Approximate values from a learned model for real and hypothetical materials

La2TiWO7Cl2 (#84) was studied in ML-HSE06, where its predicted band gap equals 4.06 eV.